ML estimates for real and hypothetical materials

We ran ML-r²SCAN on Mo4Mn3Au (space group P4/mmm, #123) and found that its spin polarisation at the Fermi level is 2 %.

We ran ML-r2SCAN + SOC on LiBaLaTe3 (space group Cmcm) and found that its r²SCAN bandgap including SOC is 1.32 eV.